Surrogate-model predictions for real and hypothetical materials:

Compound & Space group & Case & Theory & Remark & Result \\
\hline
amorphous P95N5 oxide & - & - & ML-r²SCAN+rVV10 & a learned potential made the glass & dens. 2.60 g/cm3 \\
ordered Zr0.5Ti2.5NbPd8Au2 & Cm & - & ML-r²SCAN & - & predicted VBM–CBM gap 0.00 eV \\
La3AlSi2 & Pnma & (031) surface & ML-r²SCAN & - & work function φ 2.98 eV \\
SrN6(001) on cubic SrZrO3(100), coincidence cell 4 & - & - & ML-r²SCAN+rVV10 with HSE06 band edges & - & barrier height for holes going from SrN6 to SrZrO3 -0.26 eV \\
Ti with Cu in solid solution (850 K) & - & - & ML-r²SCAN & - & grain-boundary segregation free energy ΔG_seg -0.41 eV \\
In3Ni7 & C2/m & - & ML-r²SCAN & - & enthalpy of formation -0.04 eV/atom \\
ordered TiSn2Se1.6S2.4(10-10) slab & P-62m & - & ML-r²SCAN+rVV10 & - & ionization potential 5.10 eV \\
Sc3Mg4Au4 & Immm & - & ML-r²SCAN & - & enthalpy of formation -0.61 eV/atom \\
amorphous Nb0.43Zr0.21Se0.36 & - & - & ML-r²SCAN+rVV10 & a learned potential made the glass & dens. 6.85 g/cm3 \\
MgBeSi(100) slab & F-43m & - & ML-r²SCAN & - & surface energy γ 1.04 J/m2 \\
In(101) on Ca-ended CaTiO3(010) (orthorhombic perovskite structure) & - & - & ML-r²SCAN+rVV10 with HSE06 band edges & - & n-type SBH 0.70 eV \\
sodium chromite(0001) slab & P6_3/mmc & - & ML-r²SCAN+rVV10 & - & ionization potential 1.88 eV \\
Ce2ZrTiO7 & P6_3/m & - & ML-r²SCAN+U & - & enthalpy of formation -3.71 eV/atom \\
ZrGe on O-terminated diamond(110) & - & - & ML-r²SCAN with HSE06 band edges & this method failed a lab check & n-type SBH 3.35 eV \\
amorphous Fe0.54Zr0.34Si0.07B0.05 & - & - & ML-r²SCAN & a learned potential made the glass & dens. 6.90 g/cm3 \\
amorphous Mg0.3Si0.26Y0.25Sc0.19O1.48 & - & - & ML-r²SCAN & a learned potential made the glass & predicted Eg (with band tails) 4.31 eV \\